At the ML-r²SCAN+rVV10 with HSE06 band edges level, Au(100)/BaMg2Bi2(0001) (remark: this method failed a lab check) shows an n-type Schottky barrier height of 0.51 eV.